All results below come from a machine-learned surrogate that estimates what the named method would give; none is a calculation or measurement. Some random noise has been added.

In the ML-estimated r2SCAN+rVV10 description of CoAl(110) on MgO(001) with 9.5 nitrogen atoms per square nanometre where the two meet (remark: this method failed a lab check: a work of adhesion's change between two substrates), the relaxed interfacial work of separation is about 1.4 J/m2.
For a complex of a B-on-Al substitution and a F-on-As substitution (BAl–FAs) in B3 AlAs, ML-estimated DFT-HSE06 gives the pair binding energy (positive if bound) for neutral pair from neutral constituents as 0.9 eV.
Estimated energy of segregation (dopant at the optimal interface site minus dopant in the semiconductor) for an extra chlorine atom between lattice sites at the Pb/Si(111) interface (remark: an idealized interface) (ML-estimated DFT-r2SCAN): about -4.5 eV.
Result for the complex formed by Se incorporated on the N sublattice and As incorporated on the Ga sublattice in alpha-GaN, ML-estimated DFT-HSE06 level, binding energy (positive if they attract) (between neutral defects): about 0.01 eV.
ML-estimated DFT-HSE06 binding energy (positive if they attract) (between neutral defects) for the P_Si-Fe_i associate in silicon: 0.5 eV.
Our ML-estimated DFT-r2SCAN estimate of the work of adhesion (energy per area to part the interface into relaxed surfaces, leaving the impurity where the energy is lower) for the K(110)/Ti-terminated Ti2AlN(0001) boundary decorated with an amount of silicon equivalent to 2.17 ML (remark: not checked against measurements) is 1.1 J/m2.
Method: ML-estimated DFT-r2SCAN; property: segregation energy (final minus initial energy as the dopant leaves the semiconductor interior for the best interface site); structure: the Ta2B/Si(111) heterointerface hosting one selenium atom in place of a host Si atom (remark: an idealized interface); value: about -2.2 eV.
The ML-estimated DFT-HSE06 binding energy (positive if they attract) (between neutral defects) for Ag on Al's site next to Br on As's site in zinc-blende AlAs is 2.9 eV.
With exchange and correlation described by ML-estimated DFT-r2SCAN, the energy of segregation (dopant at the optimal interface site minus dopant in the semiconductor) for the TiSi/SiGe(110) heterointerface hosting vanadium at an interstitial site (remark: an idealized interface) is about -2.63 eV.
The ML-estimated DFT-r2SCAN dopant segregation energy (best interface site relative to the semiconductor interior, negative if the interface is preferred) for the Nb (bcc)/Si(110) interface with an extra platinum atom between lattice sites (remark: an idealized interface) is -2.7 eV.
What does ML-estimated DFT-HSE06 give for the pair binding energy for neutral pair from neutral constituents (> 0 is attractive) of Bi on O's site next to La on Al's site in theta-Al2O3 (C2/m)? about -0.6 eV.
Evaluating the E_bind (neutral pair from neutral constituents, energy released on pairing) for the Agᵢ-P_Ga complex in CuAu-I ordered In₀.₅Ga₀.₅As (P-4m2, an ordered alloy) with ML-estimated DFT-HSE06 gives 0.9 eV.
The value we adopt for the ML-estimated DFT-HSE06 E$_{b}$ for neutral defects (positive means attraction) of an Au–Na defect pair (Au$_{Si}$–Na$_{i}$) in Si-I is 1.4 eV.
